Surrogate-model predictions

- rhombohedral LaAlO3, Fe at an interstitial site and substitutional N on the O site on neighbouring sites: ML-HSE06 (remark: shallow levels aren't counted) +2/+1 ionization level above the VBM 1.83 eV
- wurtzite AlN, complex of Mn at an Al site and Zr replacing an Al atom: estimated HSE06 (remark: shallow levels aren't counted) ε(0/-1) above the valence band maximum 4.87 eV
- hafnon, HfSiO4, substitutional Sr on the Hf sublattice paired with substitutional Y on the Hf sublattice: ML-predicted HSE06 (remark: shallow levels aren't counted) E(-1/-3) − E_VBM 1.46 eV
- C-type Y2O3, Ge_Y-Sb_Y pair: ML-HSE06 (remark: shallow levels aren't counted) transition level above valence band (-3/-4) 5.61 eV
- monoclinic HfO2 (P21/c), Li on Hf's site next to interstitial O: ML-predicted HSE06 (remark: shallow levels aren't counted) -3/-5 level relative to the VBM 3.23 eV
- 3C-SiC, complex of vanadium replacing Si and Ge replacing Si: surrogate HSE (remark: shallow levels aren't counted) (0/-) charge transition level above the VBM 2 eV
- beta-Ga2O3 (C2/m), Na_Ga substitutional defect and substitutional Br on the O site on neighbouring sites: ML-estimated HSE06 (remark: shallow levels aren't counted) ε(+1/0) above the valence band maximum 1.1 eV
- zinc-blende GaAs, Ba on Ga's site next to interstitial O: ML-estimated HSE06 (remark: shallow levels aren't counted) (+1/0) level measured from the valence band maximum 0.3 eV
- low quartz (SiO2), vacancy of Si next to interstitial N: estimated HSE06 (remark: shallow levels aren't counted) ε(+2/+1) above the valence band maximum 0.9 eV
- 2H-MoS2 (P63/mmc), complex of P substituting for S and a F_i interstitial: ML-estimated HSE06 (remark: shallow levels aren't counted) energy of the -1/-2 transition above the valence band top 0.43 eV
- HfZrO4 (Pc), K_Zr substitution next to an Y_Hf substitution, an ordered alloy: ML-estimated HSE06 (remark: shallow levels aren't counted) -2/-4 level relative to the VBM 1.93 eV
- alpha-Al2O3 (R-3c), Sn substituting for Al directly beside the V_Al defect: ML-HSE06 (remark: shallow levels aren't counted) transition level for +2/+1 relative to the VBM 0.56 eV